Neither calculated nor measured, every value below is a machine-learned model's estimate of what the named method would find. Some random noise has been added.

Going by estimated r2SCAN, the segregation energy (final minus initial energy as the dopant leaves the semiconductor interior for the best interface site) for one W atom in an interstitial position placed at the Zr (hcp)-on-Si (111) interface (remark: an idealized interface) should be about -3.48 eV.
The estimated r2SCAN result for the bulk-to-interface transfer energy (dopant energy at the best interface site minus that in the semiconductor) of Zn at a site normally held by Ge sitting between the Ni3Si film and the Ge (111) surface (remark: an idealized interface) is -0.7 eV.
For a layer of Rh (111) on a substrate of BeAl2O4 (100) (olivine structure) with 7.3e14 atoms/cm² of B sandwiched between them (remark: not checked against measurements), the relaxed film-substrate work of separation at the estimated r2SCAN level of theory is 2.3 J/m2.
Q: What is the estimated HSE06 binding energy (positive if they attract) (between neutral defects) for the phosphorus–aluminum complex (P_Hf–Al_Hf) in monoclinic HfO₂ (P2₁/c)? A: 6.0 eV.
Note that the estimated r2SCAN interfacial dopant segregation energy for an extra S atom between lattice sites at the Si (001) face beneath a layer of Zr3In (remark: an idealized interface) is -3.6 eV.
The value we adopt for the estimated r2SCAN segregation energy (minimum dopant energy over interface sites minus its energy within the semiconductor) of substitutional Te on the Si site placed at the ScPd3-on-Si (001) interface (remark: an idealized interface) is -2.04 eV.
The segregation energy (minimum dopant energy over interface sites minus its energy within the semiconductor) for the Pd interstitial at the boundary between Si (001) and a film of HfGe (remark: an idealized interface), according to estimated r2SCAN, is -1.7 eV.
Result for W on Ge's site next to Zn on Ge's site in diamond-cubic Ge (Fd-3m), estimated HSE06 level, Eb (> 0 is attractive) for neutral defects: 0.4 eV.
Evaluating the work of adhesion (energy per area to part the interface into relaxed surfaces, leaving the impurity where the energy is lower) for In (101) on Ta2C (0001) (anti-CdI2 structure) with a sheet density of 9.3e14 C atoms per cm² between them (remark: this method has passed no lab check, and failed one on pairs that react) with estimated r2SCAN+rVV10 gives 1.6 J/m2.
In the case of the Co (0001)/MoSi2 (001) (molybdenum disilicide structure) interface with N at a coverage of 2/3 ML (remark: not checked against measurements), the film-substrate work of separation (including relaxation, with the impurity remaining on the surface where it is more stable) from estimated r2SCAN is 2.5 J/m2.
Applied to Bi on Ge's site next to Se on Ge's site in diamond-cubic Ge (Fd-3m), estimated HSE06 gives the binding energy (> 0 is attractive) for neutral pair from neutral constituents as 0.92 eV.
In the case of Cu (111) in contact with N-terminated TaN (0001) (tungsten carbide structure) across an interface containing C at 2/3 monolayer coverage (remark: this method has passed no lab check, and failed one on pairs that react), the work of separation (relaxed, with the impurity staying on whichever surface gives the lower energy) from estimated r2SCAN+rVV10 is about 2.6 J/m2.
The estimated HSE06 prediction for the interstitial binding energy (relative to the existing neutral cluster and a distant neutral interstitial, positive if bound) of Ti at an interstitial site trapped by a vacancy whose nearest neighbours include three Sb in diamond cubic silicon is about 1.81 eV.
If estimated r2SCAN is used for an interface between Yb and Si (110) containing In occupying one Si site (remark: an idealized interface), the resulting interface segregation energy is -1.5 eV.
Entry for a single Ta interstitial held at a monovacancy with one Sb substituted in its first shell in Ge (germanium): estimated HSE06 trap binding energy (last interstitial only, all species neutral, positive if trapped) = 3.0 eV.
Estimated HSE06 predicts the cluster binding energy (isolated neutral vacancy and dopants minus the neutral cluster) for a dopant-vacancy complex of composition Se2BV in diamond-cubic Ge (Fd-3m) to be 4.72 eV.
